# Surrogate-model predictions (not first-principles results)

a-Al16.2Si8.9Hf6.6La5.2O63.1
functional: ML-r2SCAN+rVV10
remark: a learned potential made the glass
material density: 4.72 g/cm3